To the reader: each result here is what a machine-learned model estimates the named functional would give, not a calculation or measurement. Some random noise has been added.

Note that the ML-predicted HSE06 interstitial trapping energy (energy before capture minus energy after, neutral charge states throughout) for the complex formed when a single Mn interstitial joins a vacancy with one Al on neighbouring lattice sites in Ge (Fd-3m) is about 2.9 eV.
When Nb(110) on HfSiO4(101) (zircon structure) with F at an areal density of 13.7 nm^-2 trapped beneath the film (remark: this method failed a lab check: a work of adhesion's change between two substrates) is treated with ML-predicted r2SCAN+rVV10, the relaxed work of separation is 0.9 J/m2.
The table lists the ML-predicted HSE06 binding energy for the first-neighbour pair formed by one Fe atom in place of a host La atom and the Pt interstitial in rhombohedral LaAlO3 (remark: all defects neutral) as 3.83 eV.
The neutral binding energy (referenced to the two isolated neutral defects, positive if pairing is favoured) obtained with ML-predicted HSE06 for SiGe, ordered as zinc blende (the real alloy is random) containing a vacancy on the Si sublattice and a single Ta atom replacing Ge as nearest neighbours is about 2.8 eV.
As for silicon containing the Au interstitial attached to a vacancy whose nearest neighbours include two Sn, the interstitial trapping energy (energy before capture minus energy after, neutral charge states throughout) with ML-predicted HSE06 comes out at about 4.4 eV.
Method: ML-predicted HSE06; property: total binding energy (neutral cluster relative to all its separate neutral parts, positive if bound); structure: the vacancy-centred Bi2In2V cluster in Si; value: 6.8 eV.
Note on Sc on the Si sublattice next to interstitial Ag in SiGe (F-43m): neutral-pair binding energy with ML-predicted HSE06 is about 2.0 eV.
We report the ML-predicted HSE06 defect binding energy (pair and separate parts all uncharged, positive means bound) for the Cl_As substitutional defect and the C_As substitutional defect side by side in zinc-blende GaAs as 1.58 eV.
System: an overlayer of CuAu(101) on Ni2Si(210) (Co2Si structure) with 12.1 atoms of F per square nanometre at the buried interface (remark: not checked against measurements); functional: ML-predicted r2SCAN; relaxed separation energy per unit area: 0.0 J/m².
The ML-predicted r2SCAN+rVV10 value of the relaxed separation energy per unit area for the Pd(111)-on-delafossite-type PdCoO2(01-12) interface carrying 4.8 O atoms per square nanometre (remark: this method has passed no lab check, and failed one on pairs that react) is 1.63 J/m2.
The entry for the Na(110)/C54-type TiSi2(001) stack with 7.1 O atoms per square nanometre between the layers (remark: not checked against measurements) records the ML-predicted r2SCAN film-substrate work of separation (including relaxation, with the impurity remaining on the surface where it is more stable) as 1.2 J/m2.
With ML-predicted r2SCAN, the segregation energy (energy change on moving the dopant from inside the semiconductor to its most stable interface site) for interstitial Ni at the interface of Ca5Ge3 (relaxed from COD 1525750) on Si(001) (remark: an idealized interface) is -1.1 eV.
This section concerns Re(0001) in contact with TaN-ended ε-TaN-type TaN(11-21) across an interface containing Mn at 0.62 monolayer coverage (remark: not checked against measurements), whose relaxed work of separation (impurity left on the energetically preferred surface) in ML-predicted r2SCAN is 4.4 J/m².
The ML-predicted r2SCAN value of the interface segregation energy (referenced to the dopant inside the semiconductor, negative if the best interface site attracts it) for a single Au interstitial at the interface of PdSn on Si(111) (remark: an idealized interface) is -2.90 eV.
We report the ML-predicted HSE06 association energy (energy released on pairing, with all species neutral) for one Sc atom in place of a host Si atom paired with interstitial Ru at nearest-neighbour distance in SiGe (F-43m) as 1.24 eV.
The entry for Sb substituting for Ge at the Ge(110) face beneath a layer of Hf5Si3 (remark: an idealized interface) records the ML-predicted r2SCAN segregation energy (negative when the best interface site is more stable than a site inside the semiconductor) as about -1.68 eV.
We consider the Sb_Ge substitutional defect directly beside Mn on the Ge sublattice in germanium, for which the ML-predicted HSE06 binding energy (energy released when two neutral defects form a neutral pair) is about 1.6 eV.
